Surrogate-model predictions for known or invented materials (not calculations)

amorphous (ZrO2)0.621(Lu2O3)0.31(Ta2O5)0.069 by ML-r2SCAN+rVV10 (remark: a learned potential made the glass) -> Young's modulus 127 GPa
amorphous Te0.64Si0.36O0.8N0.8 by ML-r2SCAN+rVV10 (remark: a learned potential made the glass) -> Young's modulus 61 GPa
amorphous Si67Mo17Mg11Al5 oxide by ML-r2SCAN+rVV10 (remark: a learned potential made the glass) -> Young's modulus 63 GPa
amorphous Hf59La41 oxynitride with 62% N by ML-r2SCAN+rVV10 (remark: a learned potential made the glass) -> Young's modulus 109 GPa
amorphous Si47B28Al25 oxynitride with 62% N by ML-r2SCAN+rVV10 (remark: a learned potential made the glass) -> Young's modulus 167 GPa
amorphous Ga48Zn44Ge8 oxide by ML-r2SCAN+rVV10 (remark: a learned potential made the glass) -> Young's modulus 97 GPa
amorphous Si0.79Ta0.21O1.891N0.142 by ML-r2SCAN+rVV10 (remark: a learned potential made the glass) -> Young's modulus 75 GPa
amorphous Fe64Hf27B9 (at.%) by ML-DFT-r2SCAN (remark: a learned potential made the glass; the modulus is about 15% above a fully relaxed glass's) -> Young's modulus 126 GPa
amorphous (ZrO2)0.639(Ta2O5)0.205(HfO2)0.157 by ML-r2SCAN+rVV10 (remark: a learned potential made the glass) -> Young's modulus 124 GPa
amorphous Si0.68La0.32O1.079N0.508 by ML-r2SCAN+rVV10 (remark: a learned potential made the glass) -> Young's modulus 100 GPa
amorphous PO0.172N1.552 by ML-r2SCAN+rVV10 (remark: a learned potential made the glass) -> Young's modulus 151 GPa
amorphous Fe55Si6B39 (at.%) by ML-DFT-r2SCAN (remark: a learned potential made the glass; the modulus is about 15% above a fully relaxed glass's) -> Young's modulus 225 GPa
amorphous Ti53Te47 oxide by ML-r2SCAN+rVV10 (remark: a learned potential made the glass) -> Young's modulus 68 GPa
amorphous Zr34Fe27B39 (at.%) by ML-DFT-r2SCAN (remark: a learned potential made the glass; the modulus is about 15% above a fully relaxed glass's) -> Young's modulus 163 GPa
amorphous (Nb2O5)0.389(ZrO2)0.611 by ML-r2SCAN+rVV10 (remark: a learned potential made the glass) -> Young's modulus 97 GPa
amorphous (Al2O3)0.46(GeO2)0.38(SiO2)0.161 by ML-r2SCAN+rVV10 (remark: a learned potential made the glass) -> Young's modulus 121 GPa
amorphous Ge32Te23Se45 (at.%) by ML-r2SCAN+rVV10 (remark: a learned potential made the glass) -> Young's modulus 18 GPa
amorphous (La2O3)0.414(SiO2)0.312(Al2O3)0.148(HfO2)0.125 by ML-r2SCAN+rVV10 (remark: a learned potential made the glass) -> Young's modulus 87 GPa
amorphous Ga19Sb50Te31 (at.%) by ML-r2SCAN+rVV10 (remark: a learned potential made the glass) -> Young's modulus 32 GPa
amorphous Al0.74Si0.26O0.992N0.425 by ML-r2SCAN+rVV10 (remark: a learned potential made the glass) -> Young's modulus 171 GPa
amorphous Si18B82 (at.%, density 2.494 g/cm³) by ML-r2SCAN+rVV10 (remark: a learned potential made the glass) -> Young's modulus 273 GPa
amorphous Ba28As4Sb68 (at.%) by ML-r2SCAN+rVV10 (remark: a learned potential made the glass) -> Young's modulus 28 GPa
amorphous Si0.86Ba0.09Al0.05O0.754N0.754 by ML-r2SCAN+rVV10 (remark: a learned potential made the glass) -> Young's modulus 132 GPa
amorphous Ta63Ti24P13 (at.%) by ML-DFT-r2SCAN (remark: a learned potential made the glass; the modulus is about 15% above a fully relaxed glass's) -> Young's modulus 150 GPa